ML estimates for possibly hypothetical materials.

compound; symmetry; method; α_h
Ca3CAlO6; R3m; ML-r2SCAN; 7
Ga5As3S3; Pmm2; ML-r2SCAN; 0.7
C19H15NO3S; P-1; ML-r2SCAN; 4
BaZn2V2S8; P-421c; ML-r2SCAN; 2.5